Machine-learning estimates, not calculations

| Compound | Method | Remark | W_sep [J/m^2] |
|---|---|---|---|
| hexagonal Ru(0001)/orthorhombic YGe3(010) stack | ML-estimated r2SCAN+rVV10 | - | 4.15 |
| Mg(0001)/CaTiO3(100) (orthorhombic perovskite structure) | ML-estimated r2SCAN+rVV10 | this method failed a lab check: a work of adhesion's change between two substrates | 0.92 |
| trigonal Zr5Te6(10-10)/tetragonal TiAl3(101) stack | ML-estimated r2SCAN+rVV10 | - | 1.85 |
| P63/mcm Hf5Ge3(10-10) on I41/amd MoB(001) | ML-estimated r2SCAN+rVV10 | - | 4.53 |